According to ML-r2SCAN+rVV10, the (021) surface of potassium lead oxide (K₂PbO₃) (Cmc2₁, orthorhombic) has an IP of 3.83 eV.